Machine-learning estimates, not calculations

beta-Ga2O3 (C2/m), Fe on Ga's site next to Sc on Ga's site by ML-HSE06 (remark: shallow levels aren't counted) => (0/+1) thermodynamic transition level above the valence band edge 0.72 eV
baddeleyite-type HfO$_2$, B–Na complex (B$_\text{Hf}$–Na$_\text{i}$) by ML-predicted HSE06 (remark: shallow levels aren't counted) => (0/+1) thermodynamic transition level above the valence band edge 0.8 eV
4H-SiC, H–Ti complex (H$_\text{Si}$–Ti$_\text{Si}$) by ML-estimated HSE06 (remark: shallow levels aren't counted) => (-2/-1) thermodynamic transition level above the valence band edge 1.68 eV
alpha-Al$_2$O$_3$, Li–Se complex (Li$_\text{Al}$–Se$_\text{O}$) by estimated HSE06 (remark: shallow levels aren't counted) => (+3/+4) thermodynamic transition level above the valence band edge 0.7 eV
monoclinic ZrO$_2$ (P2$_1$/c, monoclinic), Li–Sc complex (Li$_\text{Zr}$–Sc$_\text{Zr}$) by surrogate HSE06 (remark: shallow levels aren't counted) => (-2/-1) thermodynamic transition level above the valence band edge 1.42 eV
wurtzite GaN (P63mc), P on N's site next to interstitial Cl by surrogate HSE06 (remark: shallow levels aren't counted) => acceptor ionization energy (-1/0) 2.62 eV
HfZrO4 (Pc), Li on Zr's site next to N on O's site, an ordered alloy by ML-HSE06 (remark: shallow levels aren't counted) => acceptor ionization energy (-1/0) 2.61 eV